Estimated by a model fitted to DFT

cobalt monogermanide (100) deposited on magnesium niobate (100)
functional: ML-estimated r2SCAN+rVV10
remark: this method failed a lab check: work of separation
work per unit area to separate the interface into two free surfaces: 0.82 J m-2

potassium (110) deposited on Ti-terminated Ti2GaC (0001)
functional: ML-estimated r2SCAN+rVV10
remark: this method has passed no lab check, and failed one on pairs that react
reversible work per unit area to separate the interface into two free surfaces: 0.89 J m-2

rhodium (111) deposited on B-terminated hafnium diboride (0001)
functional: ML-estimated r2SCAN+rVV10
remark: this method has passed no lab check, and failed one on pairs that react
reversible work per unit area to separate the interface into two free surfaces: 5.39 J m-2

Ga(010) on W5Si3(101) (W5Si3 structure)
functional: ML-estimated r2SCAN+rVV10
remark: this method has passed no lab check, and failed one on pairs that react
reversible work per unit area to separate the interface into two free surfaces: 2.97 J m-2

aluminum (100) deposited on HoRh (110)
functional: ML-estimated r2SCAN+rVV10
work per unit area to separate the interface into two free surfaces: 3.01 J m-2

Pt2B (0001) deposited on zinc oxide (10-10)
functional: ML-estimated r2SCAN+rVV10
remark: this method failed a lab check: work of separation
work per unit area to separate the interface into two free surfaces: 1.89 J m-2

rhenium (0001) deposited on AlInP2 (112) [zincblende (110)]
functional: ML-estimated r2SCAN+rVV10
remark: this method failed a lab check: work of separation
work per unit area to separate the interface into two free surfaces: 2.93 J m-2

body-centered cubic tungsten (111) deposited on titanium digermanide (001)
functional: ML-estimated r2SCAN+rVV10
work per unit area to separate the interface into two free surfaces: 4.08 J m-2

TaIr3 (100) deposited on zirconium digermanide (001)
functional: ML-estimated r2SCAN+rVV10
work per unit area to separate the interface into two free surfaces: 4.37 J m-2

Pt3Sn(111) on RuO2(110) (rutile structure)
functional: ML-estimated r2SCAN+rVV10
remark: this method has passed no lab check, and failed one on pairs that react
reversible work per unit area to separate the interface into two free surfaces: 1.64 J m-2

Pm-3m NdZn(111) on Fmmm Cs2P3(111)
functional: ML-estimated r2SCAN+rVV10
remark: this method failed a lab check: work of separation
work per unit area to separate the interface into two free surfaces: 0.95 J m-2

R-3m Sb2Te3(0001) on F-43m ZnS(111)A
functional: ML-estimated r2SCAN+rVV10
work per unit area to separate the interface into two free surfaces: 0.28 J m-2

InPS4 (100) deposited on Mg2NF (001)
functional: ML-estimated r2SCAN+rVV10
work per unit area to separate the interface into two free surfaces: 0.32 J m-2

chromia (01-12) deposited on zinc silicon nitride (010)
functional: ML-estimated r2SCAN+rVV10
work per unit area to separate the interface into two free surfaces: 3.36 J m-2

HfRu (111) deposited on TiRe (100)
functional: ML-estimated r2SCAN+rVV10
work per unit area to separate the interface into two free surfaces: 5.22 J m-2

YCuO2 (10-10) deposited on magnesium silicon arsenide (100)
functional: ML-estimated r2SCAN+rVV10
work per unit area to separate the interface into two free surfaces: 0.99 J m-2

P21212 Pd7Se4(010) on P4/mmm MnPt(110)
functional: ML-estimated r2SCAN+rVV10
work per unit area to separate the interface into two free surfaces: 2.6 J m-2

lead (111) deposited on rutile-type titanium dioxide (101)
functional: ML-estimated r2SCAN+rVV10
remark: this method failed a lab check: a work of adhesion's change between two substrates
reversible work per unit area to separate the interface into two free surfaces: 0.47 J m-2

Sc5Ge3 (10-10) deposited on NaHoS2 (10-14)
functional: ML-estimated r2SCAN+rVV10
remark: this method failed a lab check: work of separation
work per unit area to separate the interface into two free surfaces: 1.5 J m-2

hexagonal lanthanum (0001) deposited on dicalcium silicide (100)
functional: ML-estimated r2SCAN+rVV10
remark: this method failed a lab check: work of separation
work per unit area to separate the interface into two free surfaces: 1.19 J m-2

Fm-3m Au(110) on Pm-3m KZnF3(100)
functional: ML-estimated r2SCAN+rVV10
remark: this method failed a lab check: work of separation
work per unit area to separate the interface into two free surfaces: 0.71 J m-2

vanadium (100) deposited on BiTi8O7 (010)
functional: ML-estimated r2SCAN+rVV10
work per unit area to separate the interface into two free surfaces: 3.13 J m-2

hexagonal niobium nitride (10-10) deposited on YPd3 (111)
functional: ML-estimated r2SCAN+rVV10
work per unit area to separate the interface into two free surfaces: 2.33 J m-2

R-3m RbErS2(10-14) on P63mc AlN(11-20)
functional: ML-estimated r2SCAN+rVV10
work per unit area to separate the interface into two free surfaces: 0.84 J m-2